Surrogate-model predictions

Task: estimate the ML-DFT-HSE06 result for a defect pair of tin on the aluminum site and yttrium on the aluminum site in rhombohedral perovskite lanthanum aluminum oxide.
Answer: Eb (positive = bound) for (Sn_Al-Y_Al)^•• from Sn_Al^• + Y_Al^• -0.09 eV